Estimates, from a fitted model

# ML-estimated Debye temperature θ_D [kelvin]; ML-estimated formation enthalpy [eV per atom]
Pr3Ni3Sb4 = 266, -0.9
Hf2.03Ni2Sn0.97 = 318, -0.60
BaY0.6Gd0.4Mn2O5 = 409, -2.8
Nb2Ir = 328, -0.37
ZrP1.6S0.4 = 478, -1.3
Ta0.9Fe1.23Sb0.1S3 = 285, -0.8
copper strontium tin selenide = 218, -0.8
BaNi2Sb2 = 207, -0.61